Estimated by a model fitted to DFT

monoclinic ZrO2, gallium on the zirconium site paired with a zirconium vacancy
functional: estimated HSE06
remark: shallow levels aren't counted
transition level above valence band (0/-1): 1.14 eV

HfSiO4 (I41/amd), Si occupying one Hf site and one C atom in place of a host Si atom on neighbouring sites
functional: ML-estimated HSE06
binding energy for all-neutral constituents: 0.73 eV

bulk 2H-WS2, one Ca atom in place of a host W atom adjacent to Al substituting for W
functional: ML-HSE06
binding energy (positive if they attract) (Al_W(-1) + Ca_W(0) → Al_W–Ca_W(-1)): 1.01 eV

4H-SiC, O atom occupying a C site next to S substituting for Si
functional: ML-estimated HSE06
stabilization energy of the pair in O_C(0) + S_Si(0) → O_C–S_Si(0): 2.4 eV

crystalline InGaZnO4, with Ga and Zn ordered in rows, interstitial Fe beside substitutional Na on the In sublattice
functional: ML-predicted HSE06
binding energy (positive if they attract) (Na_In(-2) + Fe_i(+1) → Na_In–Fe_i(-1)): 1.39 eV

rock-salt MgO, Lu occupying one Mg site and the Sn-on-Mg substitution on neighbouring sites
functional: ML-predicted HSE06
defect-pair binding energy for Lu_Mg(+1) + Sn_Mg(-1) → Lu_Mg–Sn_Mg(0): 0.73 eV

zinc-blende GaAs, complex of arsenic in place of one gallium atom and a calcium atom occupying a gallium site
functional: ML-predicted HSE06
binding energy (positive if they attract) (As_Ga(+2) + Ca_Ga(-1) → As_Ga–Ca_Ga(+1)): 0.7 eV

alpha-quartz SiO2 (P3221), Be at a Si site paired with C replacing a Si atom
functional: estimated HSE06
remark: shallow levels aren't counted
+1/0 level relative to the VBM: 0.98 eV

wurtzite ZnO, Si on Zn's site next to Ti on Zn's site
functional: estimated HSE06
remark: shallow levels aren't counted
thermodynamic charge transition level (+4/+3) from the valence band: 1.51 eV

diamond cubic Si, nearest-neighbor pair of Pd replacing a Si atom and a Bi_Si substitution
functional: surrogate HSE06
binding energy (positive if they attract) (between neutral defects): 0.82 eV

zinc-blende CdTe (F-43m), N_i interstitial beside a strontium atom occupying a cadmium site
functional: surrogate HSE06
binding energy (positive if they attract) (Sr_Cd(0) + N_i(-1) → Sr_Cd–N_i(-1)): 0.25 eV

monoclinic HfO2, complex of Al on the Hf sublattice and interstitial O at nearest-neighbour separation
functional: ML-estimated HSE06
charge-neutral pair binding energy: 1.27 eV